ML-r²SCAN+rVV10 shifted to the HSE06 gap predicts that FrSbOSe (space group Cc, #9) has a lowest photon energy with direct absorption coefficient α_dir ≥ 1 μm⁻¹ of 2.91 eV.
ML-r²SCAN shifted to the HSE06 gap with spin–orbit coupling gives BiNaCs2Br6 (space group P2_1/c, #14) a lowest photon energy with direct absorption coefficient α_dir ≥ 1 μm⁻¹ of 3.23 eV.
ML-r²SCAN shifted to the HSE06 gap gives CaGeO2Se (space group P1, #1) a lowest photon energy with direct absorption coefficient α_dir ≥ 1 μm⁻¹ of 3.48 eV.
ML-r²SCAN shifted to the HSE06 gap gives Zr2ThO6 (space group C2/c, #15) a lowest photon energy with direct absorption coefficient α_dir ≥ 1 μm⁻¹ of 5.91 eV.
ML-r²SCAN shifted to the HSE06 gap predicts that Zr2Rb3KH12 (space group P-1, #2) has a lowest photon energy with direct absorption coefficient α_dir ≥ 1 μm⁻¹ of 4.08 eV.
ML-r²SCAN+rVV10 shifted to the HSE06 gap predicts that CsCl-type BaSe has a lowest photon energy with direct absorption coefficient α_dir ≥ 1 μm⁻¹ of 2.31 eV.
ML-r²SCAN+rVV10 shifted to the HSE06 gap gives MnCu4Ge2Te7 (space group R-3, #148) a lowest photon energy with direct absorption coefficient α_dir ≥ 1 μm⁻¹ of 0.89 eV.
ML-r²SCAN shifted to the HSE06 gap gives NdO2 (space group C2/c) a lowest photon energy with direct absorption coefficient α_dir ≥ 1 μm⁻¹ of 5.67 eV.
ML-r²SCAN shifted to the HSE06 gap gives MgSr3Ge2O8 (space group C2/c, #15) a lowest photon energy with direct absorption coefficient α_dir ≥ 1 μm⁻¹ of 5.81 eV.
ML-r²SCAN shifted to the HSE06 gap gives Zn2BeBa3H12 (space group Cm, #8) a lowest photon energy with direct absorption coefficient α_dir ≥ 1 μm⁻¹ of 4.31 eV.
ML-r²SCAN+rVV10 shifted to the HSE06 gap gives K5NaAs2 (space group P63/mmc) a lowest photon energy with direct absorption coefficient α_dir ≥ 1 μm⁻¹ of 0.89 eV.
ML-r²SCAN shifted to the HSE06 gap gives Ba3(BO3)As (space group P63/mmc) a lowest photon energy with direct absorption coefficient α_dir ≥ 1 μm⁻¹ of 2.48 eV.
ML-r²SCAN+rVV10 shifted to the HSE06 gap predicts that ZnTl2GeSe4 (space group C2/m, #12) has a lowest photon energy with direct absorption coefficient α_dir ≥ 1 μm⁻¹ of 1.89 eV.
ML-r²SCAN shifted to the HSE06 gap gives NbBa3LiO6 (space group R-3c, #167) a lowest photon energy with direct absorption coefficient α_dir ≥ 1 μm⁻¹ of 4.85 eV.
ML-r²SCAN+rVV10 shifted to the HSE06 gap predicts that HfGaInCl6 (space group Aea2, #41) has a lowest photon energy with direct absorption coefficient α_dir ≥ 1 μm⁻¹ of 3.93 eV.
ML-r²SCAN shifted to the HSE06 gap with spin–orbit coupling gives Na3I2Cl (space group P-3m1, #164) a lowest photon energy with direct absorption coefficient α_dir ≥ 1 μm⁻¹ of 4.59 eV.